Output of a DFT surrogate for real and hypothetical materials (not calculations):

1. Cd2Zn2Te3S (space group No. 5): ML-r²SCAN and r²SCAN+rVV10 static dielectric constant ε_0 10
2. GdRuTaO6 (space group No. 149): ML-r²SCAN+U, with HSE06's ε∞ static dielectric constant ε_0 24
3. PdTe6Br2 (space group P-1): ML-r²SCAN and r²SCAN+rVV10 static dielectric constant ε_0 25
4. SrLa3Ti6FeSnO18 (space group P-1): ML-r²SCAN+U and HSE06 static dielectric constant ε_0 43
5. Ca3PbSeS3 (space group No. 47): ML-DFT-r2SCAN static dielectric constant ε_0 30
6. Bi4O4ICl3 (space group No. 99): ML-DFT-HSE06 static dielectric constant ε_0 40
7. PdZrF6 (space group P-31c): ML-r²SCAN and HSE06 static dielectric constant ε_0 6.3
8. OsSBr2 (space group No. 71): ML-r²SCAN+rVV10 and HSE06 static dielectric constant ε_0 14
9. AlIn14GaSb16 (space group No. 216): ML-r²SCAN and r²SCAN+rVV10 static dielectric constant ε_0 16
10. Fe(BF4)3 (space group No. 176): ML-r²SCAN+U and HSE06 static dielectric constant ε_0 4.6
11. KSnN (space group P63mc): ML-r²SCAN+rVV10 static dielectric constant ε_0 11
12. CaNd2Al2TiO9 (space group No. 2): ML-r²SCAN+U and HSE06 static dielectric constant ε_0 29
13. Tm2GeO5 (space group No. 12): ML-r²SCAN0 static dielectric constant ε_0 10
14. LiRhGeO4 (space group No. 6): ML-DFT-r2SCAN static dielectric constant ε_0 11
15. CsFe3(SeO4)2(OH)6 (space group No. 166): ML-r²SCAN+U and HSE06 static dielectric constant ε_0 9
16. Gd3FeW2O12 (space group No. 1): ML-r²SCAN+U, with HSE06's ε∞ static dielectric constant ε_0 25
17. Gd2Nb3BiO12 (space group C2/c): ML-DFT-r2SCAN static dielectric constant ε_0 32
18. Sc2CrBO6 (space group No. 173): ML-r²SCAN+U and HSE06 static dielectric constant ε_0 14
19. LiRhO2 (space group R-3m): ML-r²SCAN+U static dielectric constant ε_0 21
20. Ba2CrO5 (space group No. 107): ML-DFT-r2SCAN static dielectric constant ε_0 11
21. Sr2ScTaO6 (space group Fm-3m): ML-DFT-r2SCAN static dielectric constant ε_0 49
22. Lu2ZnAg4Cl8F4 (space group No. 15): ML-DFT-r2SCAN static dielectric constant ε_0 9
23. TaSbAs3O10 (space group Pna21): ML-DFT-r2SCAN static dielectric constant ε_0 16
24. SrMg2P2 (space group No. 164): ML-DFT-r2SCAN static dielectric constant ε_0 13
25. Ga4Te3Se3 (space group No. 64): ML-r²SCAN and r²SCAN+rVV10 static dielectric constant ε_0 11
26. NaLuGe2S6 (space group P-1): ML-DFT-r2SCAN static dielectric constant ε_0 11
27. NaNbO3 (space group No. 167): ML-r²SCANh static dielectric constant ε_0 107
28. BeZn2P6 (space group Pna21): ML-HSEsol static dielectric constant ε_0 10
29. TlFeF4 (space group C2/c): ML-r²SCAN+U and HSE06 static dielectric constant ε_0 16
30. Ga13Sb8P5 (space group No. 82): ML-r²SCAN and r²SCAN+rVV10 static dielectric constant ε_0 15
31. V9AsP2S18O9 (space group No. 9): ML-r²SCAN0 static dielectric constant ε_0 7
32. Li5AgB6C6 (space group No. 166): ML-DFT-r2SCAN static dielectric constant ε_0 15